These calculated values have been blurred a little, so none is exact.

The approximate HSE06 data give the binding energy Eb (> 0 is attractive) for neutral defects for Hf on Ga's site next to Zn on Ga's site in β-Ga2O3 (C2/m) as about 3.77 eV.
For reference, the approximate HSE06 binding energy Eb (> 0 is attractive) for neutral defects for a complex of a substitutional Na impurity at the Zn site and Li at an interstitial site in wurtzite zinc(II) oxide (P63mc, hexagonal) (remark: a level of Na_Zn may be missing) is 2.97 eV.
With exchange and correlation described by approximate HSE06, the binding energy Eb (> 0 is attractive) for neutral defects for a complex of a substitutional Sn impurity at the In site and an O self-interstitial in bixbyite indium(III) oxide is about 0.10 eV.
Result for a complex of a substitutional Ga impurity at the In site and a substitutional Ti impurity at the In site in bixbyite indium(III) oxide, approximate HSE06 level, binding energy Eb (> 0 is attractive) for neutral defects: -0.18 eV.
The short answer is that the approximate HSE06 binding energy Eb (> 0 is attractive) for neutral defects for a complex of a substitutional Al impurity at the Ge site and a substitutional Al impurity at the Ge site in rutile germania (P42/mnm, tetragonal) is 0.37 eV.
This section concerns a complex of a substitutional N impurity at the O site and an O-site vacancy in monoclinic hafnia (P21/c, monoclinic), whose binding energy Eb (> 0 is attractive) for neutral defects in approximate HSE06 is about 2.70 eV.
Using approximate HSE06, we find that the binding energy Eb (> 0 is attractive) for neutral defects for a complex of a substitutional F impurity at the O site and a substitutional N impurity at the O site in rutile germania is about 2.10 eV.
